| Compound | Space group | Functional | Remark | Result |
|---|---|---|---|---|
| SrZrO3/AgNb0.75Ta0.25O3 heterostructure, (001) orientation, at the in-plane lattice constant of LaLuO3 | - | an ML model of a dielectric-dependent hybrid + spin-orbit coupling | this method failed a lab check | electron barrier from the first layer into the second -2.39 eV |
| hexagonal NiZn2Al (10-10) | No. 194 | ML-r²SCAN | - | surface energy 1.47 J/m2 |